ML estimates for real and hypothetical materials

C30H32Sr2O8 (space group P-1) was studied in ML-HSE, where its predicted energy gap equals 4.65 eV.